Learned estimates of DFT results for possibly hypothetical materials:

[ML-r2SCAN+rVV10] trigonal ordered Cs0.5K0.5AgTe [P-3m1], at 300 K: polycrystalline lattice thermal conductivity (100 nm grain size) = 0.9 W/mK